All results below come from a machine-learned surrogate that estimates what the named method would give; none is a calculation or measurement. Some random noise has been added.

The relaxed work of separation that ML-estimated r2SCAN+rVV10 assigns to Cd (0001) on B-terminated HfB2 (0001) with a sheet density of 3.9e14 boron atoms per cm² where the two meet (remark: this method has passed no lab check, and failed one on pairs that react) is 1.2 J/m^2.
Turning to an overlayer of Sn (100) on polar orthorhombic hafnia-type ZrO2 (210) with an amount of boron equivalent to 1.33 ML at the buried interface (remark: this method failed a lab check: a work of adhesion's change between two substrates), the ML-estimated r2SCAN+rVV10 separation energy per unit area (after relaxation, impurity kept on the side that minimizes the energy) amounts to about 0.77 J/m^2.
Based on ML-estimated r2SCAN+rVV10, the relaxed work of adhesion for the TiN (001)/TiSi-terminated Ti5Si3 (0001) stack with oxygen at 0.23 monolayer coverage between the layers (remark: this method has passed no lab check, and failed one on pairs that react) is estimated at 1.45 J/m^2.
In this work, the interfacial work of separation (both surfaces relaxed, impurity retained by the one that binds it more strongly) for a layer of Au (111) on a substrate of SrMoO4 (001) with a sheet density of 1.4e15 titanium atoms per cm² sandwiched between them (remark: not checked against measurements) at the ML-estimated r²SCAN level is 2.9 J/m^2.
This section concerns an interface holding magnesium at an areal density of 13.0 nm^-2 between Pd (001) and RuO2 (101) (remark: not checked against measurements), whose interfacial work of separation (both surfaces relaxed, impurity retained by the one that binds it more strongly) in ML-estimated r²SCAN is about 2.24 J/m^2.
When an interface holding silicon impurities at 6.4e14 cm⁻² between Na (110) and B-terminated ZrB2 (0001) (remark: this method has passed no lab check, and failed one on pairs that react) is treated with ML-estimated r2SCAN+rVV10, the relaxed work of separation is 1.93 J/m^2.
Estimated relaxed interfacial work of separation for rock salt-type TaN (110) covered first with 9.8 atoms of oxygen per square nanometre and then with Cr (110) (remark: not checked against measurements) (ML-estimated r²SCAN): about 1.6 J/m^2.
ML-estimated r2SCAN+rVV10 predicts the relaxed separation energy per unit area for Nb (110) deposited over nitrogen at a coverage of 0.73 ML on TiN (110) (remark: this method has passed no lab check, and failed one on pairs that react) to be 1.8 J/m^2.
